At the ML-r2SCAN level, NaLi$_{7}$HfNp$_{3}$Fe$_{3}$O$_{21}$ (R3, no. 146) shows an effective hole mass parallel to the ab plane of 9.4 m0.
According to ML-r2SCAN+rVV10, melt-quenched amorphous Ta$_{0.81}$Si$_{0.11}$Pb$_{0.08}$O$_{2.33}$ (remark: a learned potential made the glass) has an average number of nearest neighbors per cation of 5.45.